Machine-learning estimates, not calculations

Nb(110) on SrVO3(110) (cubic perovskite structure) by ML-estimated r²SCAN+rVV10 (remark: this method has passed no lab check, and failed one on pairs that react) → work of separation 2.57 J m-2